Output of a DFT surrogate for possibly hypothetical materials (not calculations).

[ML-HSE06 hybrid DFT] C6H4ScYNSe6 in P212121, No. 19: predicted band gap = 2.22 eV
[ML-HSE06 hybrid DFT] TcCaO3 in Pnma, No. 62: predicted band gap = 2.68 eV
[ML-HSE06 hybrid DFT] Ba3PaZr2O9 in P-3m1: predicted band gap = 0.04 eV
[ML-HSEsol] CaMgIn(OH)S3 in P-3m1: predicted band gap = 2.67 eV
[ML-HSE06 hybrid DFT] Er7CoSc8O16 in R-3m (remark: 4f levels left out): predicted band gap = 0.00 eV
[ML-DD-r²SCANH with spin-orbit coupling] Rb2ZnSnTe2S2 in I-42m: predicted band gap = 2.60 eV
[ML-HSE06 hybrid DFT] LiNa2As2 in C2/m, No. 12: predicted band gap = 0.00 eV
[ML-HSE06 hybrid DFT] VRhO4 in I-4, No. 82: predicted band gap = 2.17 eV
[ML-HSE06 hybrid DFT] Sb2FeSn2 in Ia-3, No. 206: predicted band gap = 0.00 eV
[ML-HSE06 hybrid DFT] BiAl3P4O16 in P-3m1, No. 164: predicted band gap = 5.64 eV
[ML-GW (G0W0@r²SCAN)] Hg2CdS3 in Cc: predicted band gap = 0.82 eV
[ML-HSE06 hybrid DFT] FeLi2GeSe4 in I-4, No. 82: predicted band gap = 2.32 eV
[ML-HSE06 hybrid DFT] LiIn2Sb8Pt in F222, No. 22: predicted band gap = 0.00 eV
[ML-HSE06 hybrid DFT] InYCeSr2S7 in P21/m, No. 11: predicted band gap = 1.91 eV
[ML-HSE06 hybrid DFT] TiGaScMgO6 in P-1, No. 2: predicted band gap = 5.06 eV
[ML-HSE06 hybrid DFT] PdTl2I2Cl2 in Pmm2, No. 25: predicted band gap = 1.44 eV
[ML-HSE06 hybrid DFT] Tc2AcO8Cl in P-3m1, No. 164: predicted band gap = 4.08 eV
[ML-HSE06 hybrid DFT] Na3Ce3CrO8 in R-3m: predicted band gap = 0.08 eV
[ML-HSE06 hybrid DFT] Ga8PbO12F4 in C2/m, No. 12: predicted band gap = 3.23 eV
[ML-HSE06 hybrid DFT] ScAgS2 in P3m1, No. 156: predicted band gap = 2.51 eV
[ML-HSE06 hybrid DFT] TeMoO6 in Pc, No. 7: predicted band gap = 3.10 eV
[ML-G0W0 with spin-orbit coupling] KGeNbO5 in P-1, No. 2: predicted band gap = 5.39 eV
[ML-evGW0] As2S3 in P-421c, No. 114: predicted band gap = 3.26 eV
[ML-HSE06 hybrid DFT] MgNa2Br4 in Cmmm, No. 65: predicted band gap = 5.43 eV